Machine-learning estimates, not calculations

- film of D03 Fe3Al(110) on fcc Au(100): ML-predicted r2SCAN+rVV10 work of separation W_sep 3.57 J/m^2